A fitted model's guesses for known or invented materials.

BaAuSn₂P in Cmcm | ML-r²SCAN+rVV10 | free-carrier plasma frequency 3.17 eV
Ca₂Rh₈P in Fmm2 | ML-DFT-r2SCAN | free-carrier plasma frequency 3.35 eV
PtTe2S2 in C2/m | ML-r²SCAN+rVV10 | free-carrier plasma frequency 1.67 eV
Ag3Cl2F3 in Cm | ML-DFT-r2SCAN | free-carrier plasma frequency 1.59 eV
Fe3Ni4Ga in Fmmm | ML-DFT-r2SCAN | free-carrier plasma frequency 5.57 eV
Cu2Au5Si in Cmcm | ML-DFT-r2SCAN | free-carrier plasma frequency 5.36 eV
YCo₄P₂ in P4₂/mnm | ML-DFT-r2SCAN | free-carrier plasma frequency 2.56 eV
tin sesquiselenide in Fdd2 | ML-DFT-r2SCAN | free-carrier plasma frequency 2.12 eV
Bi₃As in R-3m | ML-r²SCAN+rVV10 | free-carrier plasma frequency 2.67 eV
HfNbIn in I4mm | ML-DFT-r2SCAN | free-carrier plasma frequency 3.85 eV
Ba₂La₁₀Fe₉Si₆ in Pm | ML-DFT-r2SCAN | free-carrier plasma frequency 1.06 eV
Ti5PtRh4 in P4/mmm | ML-DFT-r2SCAN | free-carrier plasma frequency 4.68 eV
Sc₈Ti₃Zn₂Co₂Sn in R-3m | ML-DFT-r2SCAN | free-carrier plasma frequency 1.75 eV
Tb₅Sb₄Te in Immm | ML-DFT-r2SCAN | free-carrier plasma frequency 3.12 eV
Sr₆La₆PdRu₂Rh in C2/m | ML-r²SCAN+rVV10 | free-carrier plasma frequency 1.99 eV
CoFeAs2 in Pnnm | ML-DFT-r2SCAN | free-carrier plasma frequency 2.75 eV
Rh₆ZnIn₅ in Cmmm | ML-DFT-r2SCAN | free-carrier plasma frequency 4.53 eV
Sr₃Hf₂V₃Ni₄Pt₆ in Pnma | ML-DFT-r2SCAN | free-carrier plasma frequency 1.74 eV
La₆Nd₃Zn₄Pt₄ in P4/mbm | ML-DFT-r2SCAN | free-carrier plasma frequency 2.25 eV
VFe₁₁Si₄ in Imma | ML-DFT-r2SCAN | free-carrier plasma frequency 2.94 eV
TaNbNi4Mo2 in P-4m2 | ML-DFT-r2SCAN | free-carrier plasma frequency 4.45 eV
Ru₃PdAl₄ in R-3m | ML-DFT-r2SCAN | free-carrier plasma frequency 5.53 eV
LaCu in Cmcm | ML-r²SCAN, from the Fermi surface | average Drude plasma frequency 3.68 eV
Ba₃Pd₂Ta₇ in Cmmm | ML-DFT-r2SCAN | free-carrier plasma frequency 2.92 eV